| crystal | space group | functional | result |
|---|---|---|---|
| KBaLaCl₆ | P3̄1c, trigonal | ML-r2SCAN+SOC | linear spin-splitting coefficient of the conduction band 0.0000 eV Å |
| RuCd | Pm3̄m, cubic | ML-DFT (r2SCAN) | imaginary part of the interband dielectric function at 2 eV 18.5 |
| Zr4C3 | I-4 | ML-DFT (r2SCAN) | ρλ product along the best axis 25.0 ×10⁻¹⁶ Ω m² |
| copper(II) selenide | P6₃/mmc, hexagonal | ML-DFT (r2SCAN) | speed of sound (transverse waves) 1.87 km s⁻¹ |